Machine-learning estimates, not calculations

Ti2O(0001) grown on TiCoSb(110) by surrogate r²SCAN+rVV10 (remark: this method failed a lab check: work of separation) -> work of separation W_sep 3.82 J/m²
Au(111)/Ti2N(111) by surrogate r²SCAN+rVV10 (remark: this method has passed no lab check, and failed one on pairs that react) -> work of separation W_sep 2.59 J/m²
Rh(111) grown on monoclinic MoTe2(001) by surrogate r²SCAN+rVV10 -> work of separation W_sep 1.8 J/m²
WC(10-10) grown on Sr3P4(110) by surrogate r²SCAN+rVV10 (remark: this method failed a lab check: work of separation) -> work of separation W_sep 1.88 J/m²
SnSe2(0001) grown on In2Si2O7(010) by surrogate r²SCAN+rVV10 -> work of separation W_sep 0.47 J/m²
Sr(0001) grown on K2PtS2(001) by surrogate r²SCAN+rVV10 (remark: this method failed a lab check: work of separation) -> work of separation W_sep 0.45 J/m²
Zr2Se(100) grown on Hf2Te(001) by surrogate r²SCAN+rVV10 -> work of separation W_sep 1.24 J/m²
MgAu(110) grown on Mg(0001) by surrogate r²SCAN+rVV10 -> work of separation W_sep 1.63 J/m²
hexagonal La(0001) grown on TaP(001) by surrogate r²SCAN+rVV10 -> work of separation W_sep 3.44 J/m²
Zr5Te4(100) grown on La2Zr2O7(110) by surrogate r²SCAN+rVV10 (remark: this method failed a lab check: work of separation) -> work of separation W_sep 1.07 J/m²
P-3m1 CaMg2As2(0001) on R-3m YOF(0001) by surrogate r²SCAN+rVV10 -> work of separation W_sep 0.47 J/m²
IrGe(001) grown on PdHg(111) by surrogate r²SCAN+rVV10 -> work of separation W_sep 2.43 J/m²